Machine-learning estimates, not calculations

crystal  symmetry  case  method  remark  result
IGZO  P2/m, no. 10  K–B complex (K_In–B_In), modeled as an ordered alloy  ML-HSE06 hybrid DFT  -  Eb (B_In⁰ + K_In⁻² → (B_In-K_In)⁻², positive = bound) 0.64 eV
rutile tin dioxide  P42/mnm, no. 136  Cr–vacancy complex (Cr_i–V_O)  estimated HSE06 hybrid DFT  shallow levels aren't counted  (+1/0) level relative to the valence band maximum 2.78 eV
gallium phosphide  -  migration of the O_P–V_P pair, -2 charge state  surrogate r2SCAN meta-GGA  -  migration barrier 2.81 eV
germanium  -  diffusion of interstitial Co, +2 charge state  estimated r2SCAN meta-GGA  -  migration barrier 0.39 eV
cadmium telluride  -  Cd–Ag complex (Cd_i–Ag_Cd)  ML-HSE06 hybrid DFT  -  Eb (Ag_Cd⁻¹ + Cd_i⁺² → (Ag_Cd-Cd_i)⁺¹, positive = bound) 0.93 eV
monoclinic hafnium oxide  P21/c, no. 14  Fe–S complex (Fe_i–S_O)  estimated HSE06 hybrid DFT  -  Eb (S_O⁺² + Fe_i⁺² → (S_O-Fe_i)⁺⁴, positive = bound) -0.22 eV
CuAu-I ordered InGaAs2  -  Ti–Ta complex (Ti_In–Ta_In), modeled as an ordered alloy  estimated HSE06 hybrid DFT  shallow levels aren't counted  (+2/+1) level relative to the valence band maximum 0.32 eV
anatase TiO2  I41/amd  interstitial Cr next to interstitial H  estimated HSE06 hybrid DFT  -  Eb (Cr_i⁰ + H_i⁺¹ → (Cr_i-H_i)⁺¹, positive = bound) 0.23 eV
magnesium oxide  -  Mg–Y complex (Mg_i–Y_Mg)  ML-HSE06 hybrid DFT  shallow levels aren't counted  donor ionization energy (+1/0) 0.37 eV
aluminum nitride  -  Na–Ba complex (Na_Al–Ba_Al)  ML-predicted HSE06 hybrid DFT  shallow levels aren't counted  acceptor ionization energy (0/-1) 1.52 eV
monoclinic zirconia  -  Ta–Al complex (Ta_Zr–Al_Zr)  estimated HSE06 hybrid DFT  shallow levels aren't counted  acceptor ionization energy (0/-1) 4.82 eV
gallium nitride  -  Y–Ge complex (Y_Ga–Ge_Ga)  ML-predicted HSE06 hybrid DFT  -  Eb (Ge_Ga⁺¹ + Y_Ga⁰ → (Ge_Ga-Y_Ga)⁺¹, positive = bound) 0.06 eV
zinc oxide  -  Sb–C complex (Sb_Zn–C_Zn)  surrogate HSE06 hybrid DFT  shallow levels aren't counted  (+2/+1) level relative to the valence band maximum 1.84 eV
wurtzite beryllium oxide  P63mc, no. 186  vanadium in an interstitial position complexed with substitutional C on the Be site  estimated HSE06 hybrid DFT  shallow levels aren't counted  (+4/+3) level relative to the valence band maximum 2.96 eV
β-gallium oxide  -  W–Hf complex (W_Ga–Hf_Ga)  surrogate HSE06 hybrid DFT  shallow levels aren't counted  (+2/+1) level's depth below the conduction band minimum 1.02 eV
rhombohedral LaAlO3  R-3c  C on O's site next to N on O's site  ML-estimated HSE06 hybrid DFT  -  Eb (C_O⁺² + N_O⁻¹ → (C_O-N_O)⁺¹, positive = bound) 2.06 eV